# Approximate values from a learned model for materials that may not exist (not first-principles results)

ML-HSE06 run on ordered SnSe0.75S0.25 (#6) finished: ε∞ = 13.7
ML-r²SCAN and HSE06 run on GdCuS3 (#62) finished: ε∞ = 9.4
ML-HSE06 run on Ta2VO6 (#137) finished: ε∞ = 5.56
ML-r2SCAN run on Cs4Li2Nb2S7O (P-1) finished: ε_elec from r2SCAN = 3.48
ML-HSE06 run on Gd4V2O11 (#2) finished: ε∞ = 4.07
ML-r2SCAN run on Y3Fe2Ni4O16 (P-1) finished: ε∞ = 9.0
ML-r2SCAN run on Ba4SnRu3O12 (#166) finished: ε_elec from r2SCAN = 7.67
ML-r2SCAN run on FrRb7Ca4V8O28 (C2/c) finished: ε∞ = 3.06
ML-HSE06 run on SiSn2PtC2O12 (#35) finished: ε∞ = 3.85
ML-r2SCAN run on La2CrB6O15 (Ccce) finished: ε_elec from r2SCAN = 3.86
ML-r2SCAN run on Ca6Cd6Ge9P4O40 (#156) finished: ε∞ = 3.42
ML-r2SCAN run on K2NaAlAs2 (#72) finished: ε_elec from r2SCAN = 5.76
ML-r2SCAN run on SiC4 (#224) finished: ε_elec from r2SCAN = 3.48
ML-r²SCAN+U and PBEsol+U run on CsNp3O9 (#2) finished: ε∞ = 5.08
ML-r2SCAN run on Ba7U8NiSe4S28 (#57) finished: ε∞ = 8.9
ML-r²SCAN and r²SCAN+rVV10 run on ordered Sr0.5Ca0.5Te0.5S0.5 (#160) finished: ε∞ = 5.18
ML-HSE06 run on C16H13NO7Zn (P-1) finished: ε∞ = 2.95
ML-r2SCAN run on TaSi15B8P8 (C2) finished: ε∞ = 12.3
ML-HSE06 run on Ca2LaVN4 (Pmn21) finished: ε∞ = 5.44
ML-r2SCAN run on Sr9Ga2Ag8S13O3 (#2) finished: ε_elec from r2SCAN = 5.55
ML-r2SCAN run on Sr2GaSiN (P21/m) finished: ε∞ = 11.4
ML-r2SCAN run on Zr3N4 (R-3m) finished: ε_elec from r2SCAN = 9.6
ML-r2SCAN run on Ba4Ca5B6N12 (#215) finished: ε_elec from r2SCAN = 4.05
ML-r²SCAN and r²SCAN+rVV10 run on Cs4Rb4Mg3PdS8 (#44) finished: ε∞ = 3.73
ML-r²SCAN and HSE06 run on Ca2Ir(OH)8 (P21/c) finished: ε∞ = 3.05
ML-r2SCAN run on LiMg2F5 (#63) finished: ε∞ = 1.89
ML-r²SCAN+rVV10 and PBEsol run on In15WSe16S8 (Cm) finished: ε∞ = 6.20
ML-r2SCAN run on Al3BO6 (#62) finished: ε_elec from r2SCAN = 3.03
ML-r2SCAN run on MnCrSiO4F (#19) finished: ε_elec from r2SCAN = 3.68
ML-r2SCAN run on MgZn2Se3 (#44) finished: ε∞ = 5.54
ML-r²SCAN+U run on La2CoTlO6 (#148) finished: ε∞ = 6.25
ML-HSE06 run on Zn10Re12PdO54 (#148) finished: ε∞ = 3.19